We used a machine-learned model to estimate what the named method would give for every value below; these are not calculations or measurements. Some random noise has been added.

In the case of interstitial Ag adjacent to one Se atom in place of a host O atom in HfZrO4 (Pc), the pair dissociation energy (energy needed to split the neutral pair into isolated neutral defects) from surrogate HSE06 is about 0.65 eV.
With the surrogate HSE06 functional, the neutral complex binding energy for SiGe, ordered as zinc blende (the real alloy is random) with a single Ni interstitial sitting right next to a single C interstitial works out to 1.0 eV.
The film-substrate work of separation (including relaxation, with the impurity remaining on the surface where it is more stable) that surrogate r2SCAN assigns to Rh(001) on delafossite-type PdCoO2(01-12) with Mn at a dose of 1.0e15 cm^-2 between them (remark: not checked against measurements) is 2.8 J/m2.
The predicted dopant segregation energy (positive if the dopant prefers the semiconductor interior to every interface site) for an interface between IrSn2 and Si(110) containing an interstitial Nb atom (remark: an idealized interface), using surrogate r2SCAN, is -1.97 eV.
The surrogate HSE06 functional places the neutral-state binding energy for the Co_i defect paired with the Sr-on-Si substitution at nearest-neighbour distance in SiGe, ordered as zinc blende (the real alloy is random) at about 2.1 eV.
At the surrogate HSE06 level, the capture energy (drop in energy on adding one neutral interstitial to the neutral cluster) for Si containing an interstitial Cu atom attached to a vacancy whose nearest neighbours include four B is about 2.2 eV.
According to surrogate r2SCAN+rVV10, the separation energy per unit area (after relaxation, impurity kept on the side that minimizes the energy) for the Cr(110)-on-anti-CdI2-type Ta2C(01-11) interface carrying 9.2 atoms of Mg per square nanometre (remark: this method has passed no lab check, and failed one on pairs that react) equals 2.03 J/m².
